Q: What does ML-HSE06 give for glassy Se42Sb38Ge13Si7 (remark: a learned potential made the glass)?
A: The predicted gap without tail states is 1.58 eV.

Q: What does ML-HSE06 give for KCsS in P4/nmm?
A: The predicted band gap is 3.39 eV.

Task: estimate the ML-r²SCAN+rVV10 result for the (10-1) surface of C6H3ClN2O5 in P21.
Answer: ionization energy 6.75 eV

Q: What does ML-r²SCAN with hybrid band edges give for amorphous Ga0.7La0.3O1.5/WSe2 monolayer (remark: a learned potential made the glass; this method failed a lab check)?
A: The electron barrier is 0.90 eV.

Task: estimate the ML-r2SCAN result for the (31-2) surface of Sr23Zr3Si2O27 in C2/m.
Answer: surface energy 0.53 J/m2

Task: estimate the ML-r²SCAN+rVV10 with HSE06 band edges result for the Ag (001)/MgF2 (101) (rutile structure) interface.
Answer: electron barrier 2.90 eV

Q: What does ML-HSE06 with spin–orbit coupling give for an InAlAs (In content 50%)/Cd0.4375Mg0.5625S0.0625Se0.9375 heterostructure grown on InP(001) (remark: this method failed a lab check)?
A: The electron barrier from the first layer into the second is -0.08 eV.

Q: What does ML-r²SCAN+rVV10 give for C16H14O4S2 in P-1?
A: The formation energy is -0.18 eV/atom.

Task: estimate the ML-r2SCAN result for Pd2Ga on O-terminated diamond (001).
Answer: interface energy -0.89 J/m²

Q: What does ML-HSE06, on the structure from r²SCAN+rVV10 give for HfGeS3 in R3c?
A: The electronic permittivity in HSE06 is 8.9.

Q: What does ML-r²SCAN+rVV10 with HSE06 band edges give for the Au (111)/CaTiO3 (100) (orthorhombic perovskite structure) interface?
A: The electron barrier is 0.73 eV.

Q: What does ML-r²SCAN+rVV10 give for the (110) surface of BaInAlTe4 in C2/c?
A: The surface energy is 0.34 J/m2.

Task: estimate the ML-r2SCAN result for a neutral Si monovacancy in Sc7Si3 in P4/mmm (Si-rich limit).
Answer: formation energy 3.19 eV

Q: What does ML-r²SCAN+rVV10 give for the (001) surface of PbK4O4 in P21/c?
A: The surface energy is 0.48 J/m2.

Task: estimate the ML-r2SCAN result for W3Rh3PtTa5 in P1.
Answer: bulk modulus 270 GPa

Q: What does ML-r2SCAN give for largely disordered NiSr on amorphous ZrO2 (remark: a learned potential made the glass; this method failed a lab check)?
A: The effective work function is 3.51 eV.

Task: estimate the ML-r2SCAN result for Li3C20Cl in Cmmm.
Answer: predicted band gap 0.00 eV

Q: What does ML-r2SCAN give for Mg8YCa4Ge3Te4 in P-4m2?
A: The plasma frequency is 2.63 eV.

Q: What does ML-r²SCAN+rVV10 with HSE06 band edges give for P on S's site in Mg2Cr2S5 in P2/m (remark: further charges may be stable)?
A: The transition level above valence band (0/-1) is 0.81 eV.

Q: What does ML-r2SCAN give for glassy Ta2O5–B2O3–SiO2 (59.6 mol% Ta2O5, 15.8 mol% B2O3, 24.6 mol% SiO2) (remark: a learned potential made the glass)?
A: The static dielectric constant is 12.9.

Q: What does ML-r²SCAN+rVV10 give for BaAgTeF in P4/mmm?
A: The shear modulus is 23.3 GPa.

Q: What does ML-r²SCAN+rVV10 give for the (110) surface of SnCrSrAs2 in I4mm?
A: The surface energy is 0.75 J/m2.

Q: What does ML-r2SCAN give for Li2B5C2N3 in C2221?
A: The predicted band gap is 1.62 eV.

Q: What does ML-r²SCAN with HSE06's shift give for glassy Si56Ta35As9 (remark: a learned potential made the glass; this method failed a lab check)?
A: The predicted Tauc gap is 2.55 eV.

Q: What does ML-r2SCAN give for Ti2NaGe2COF18 in P1?
A: The predicted band gap is 2.78 eV.

Q: What does ML-r²SCAN+rVV10 give for NpFrBr6 in R-3m?
A: The mean electron effective mass is 4.5 m_e.

Task: estimate the ML-HSE06 with spin–orbit coupling result for a ZnSTe (Te content 50%)/In0.25Al0.5625Ga0.1875As heterostructure grown on GaAs(001) (remark: this method failed a lab check).
Answer: hole barrier from the first layer into the second -0.20 eV

Task: estimate the ML-r²SCAN+rVV10 result for amorphous B74P17Y9 oxide (remark: a learned potential made the glass).
Answer: Young's modulus 45.2 GPa

Q: What does ML-r²SCAN+rVV10 give for amorphous Si66Ni18Te16 oxide (remark: a learned potential made the glass)?
A: The Young's modulus is 59 GPa.

Task: estimate the ML-r²SCAN with HSE06 band edges result for a Br substitutional on O in NbScO4 in P2/c (at the chemical potential limit most favorable to the defect) (remark: further charges may be stable).
Answer: formation energy with Fermi level in mid gap 1.32 eV

Q: What does ML-r²SCAN+rVV10 give for (SbH4)2Zn(H2As2O7)2·2H2O in P-1?
A: The mean electron effective mass is 2.8 m_e.

Task: estimate the ML-r²SCAN+U result for MnSnP2O8 in P21/m (remark: without LO-TO splitting).
Answer: highest zone-center phonon frequency 1235 cm-1